Estimated by a model fitted to DFT

- rhombohedral LaCuO₃ (101̄4)/orthorhombic hafnium monosilicide (110): estimated r2SCAN+rVV10 work of separation 3.89 J m⁻²